Approximate values from a learned model (not calculations)

K3La6ZrCu3S14 in C2/c, at 300 K / ML-r2SCAN+rVV10 / isotopically pure lattice thermal conductivity 1.3 W/m·K
Ba5Nb4V6Zn10O40 in P21/c, temperature: 300 / ML-r²SCAN / average lattice thermal conductivity κ_L at 300 K without isotope scattering (Boltzmann transport equation, r2SCAN) 1.1 W/m·K